Estimates, from a fitted model

# ML-estimated electrical resistivity [μΩ·cm]; ML-estimated average volume per atom [Å³]
Al2Ga | 5.6 17.22
PrB$_{2}$Rh$_{1.9}$Ni$_{0.1}$C | 70 12.59
HoAsS | 153 20.1
YCoPO | 138 14.55
Er$_{6}$Zn$_{7}$ | 53 21.9
ScLi$_{6}$Si$_{6}$ | 80 16.00
Zr$_{2}$Bi | 132 23.4
HfPtP | 231 15.69
Sr$_{10}$P$_{3}$Pt$_{7}$ | 67 26.6
ErNi2B2O | 50 10.63
NbB$_{2.4}$Be$_{9.6}$ | 21.2 8.45
Ca$_{3}$AsPb | 307 29.5
SrAlO$_{3}$ | 85 11.25
DyInBi (space group P4/nmm, No. 129) | 68 27.9
ordered Al$_{0.125}$Ga$_{0.875}$ | 16.6 18.91
NbCuPO (space group P4/nmm, No. 129) | 147 13.00
CuCoP$_{2}$ | 68 13.34
Hf6P3O2 | 132 15.41
Cu0.99Li0.01Pd | 5.5 13.27
TmB₂W₂C | 53 12.12
DySc$_{6}$Sn$_{6}$ | 65 23.5
SrInPd | 27.5 24.8
LaTlO | 88 23.9
HoSn₂Au₂ | 33.9 22.4